Values estimated by a neural network for known or invented materials (not calculations)

Formula & Symmetry & System & Method & Remark & Result \\
\hline
amorphous Ga41Pb31Fe28 oxide & - & - & ML-r2SCAN with HSE06's shift & a learned potential made the glass; this method failed a lab check & estimated Tauc gap 3.39 eV \\
LuMg$_8$Zn$_4$ & I4/mmm, No. 139 & (3 1 0) surface & ML-r²SCAN & - & surface formation energy 0.97 J/m² \\